Machine-learning estimates for possibly hypothetical materials (not first-principles results):

[ML-HSE06 + spin-orbit coupling] Al0.75Ga0.25As0.375Sb0.625/GaSb on GaAs0.5P0.5(110) (remark: this method failed a lab check): VBO (Al₀.₇₅Ga₀.₂₅As₀.₃₇₅Sb₀.₆₂₅ relative to GaSb) = -0.67 eV
[ML-HSE06 + spin-orbit coupling] Ga₀.₆₈₇₅In₀.₃₁₂₅As–Al₀.₇₅In₀.₂₅As heterointerface (substrate: GaAs(110)) (remark: this method failed a lab check): VBO (In₀.₃₁₂₅Ga₀.₆₈₇₅As relative to In₀.₂₅Al₀.₇₅As) = 0.44 eV